Estimated by a model fitted to DFT

Formula	Symmetry	System	Functional	Remark	Result
quartz-type GeO2	-	Ga_Ge-Mg_Ge complex	estimated HSE06	shallow levels aren't counted	transition level above valence band (+1/0) 0.96 eV
α-Al2O3	-	first-neighbour pair formed by an extra Li atom between lattice sites and O at an interstitial site	ML-predicted HSE06	shallow levels aren't counted	+1/-1 thermodynamic level below the CBM 4.41 eV
InP	F-43m	interstitial Mn atom carrying total charge +1, zinc-blende	ML-estimated r2SCAN	-	migration barrier 0.66 eV
zinc-blende AlAs	-	0 state of S on interstitial sites	ML-predicted r2SCAN	-	hopping barrier for long-range diffusion 1.11 eV
β-Ga2O3	-	Y_Ga substitution paired with an O_i interstitial	ML-estimated HSE06	-	binding energy at E_F = the host's own trapped hole's level 0.74 eV
SiGe, ordered as zinc blende (the real alloy is random)	-	As_Ge substitution paired with Be on the Ge site	ML-predicted HSE06	-	binding energy when E_F lies at the conduction band's bottom 0.59 eV
polar orthorhombic HfO2	-	nearest-neighbor pair of a Cu_i interstitial and substitutional Ta on the Hf sublattice	ML-predicted HSE06	-	binding energy (positive if they attract) (between neutral defects) 0.91 eV
YOF	R-3m	interstitial P diffusion, rhombohedral, charge +1	estimated r2SCAN	-	hopping barrier for long-range diffusion 1.21 eV
zinc-blende GaAs	-	P at a Ga site next to a H atom at an interstitial site	ML-predicted HSE06	-	charge-conserving binding energy for P_Ga(0) + H_i(+1) → P_Ga–H_i(+1) 1.66 eV
rutile TiO2	-	complex of a carbon interstitial and a chromium atom at an interstitial site	ML-predicted HSE06	-	binding energy (positive if they attract) (between neutral defects) 1.08 eV
4H-SiC	P63mc	Pt_Si substitution paired with an extra, interstitial Li atom	surrogate HSE06	shallow levels aren't counted	thermodynamic charge transition level (0/-1) from the valence band 1.89 eV
wurtzite GaN	-	nearest-neighbor pair of scandium at a gallium site and substitutional nitrogen on the gallium sublattice	surrogate HSE06	-	neutral-state association energy 0.51 eV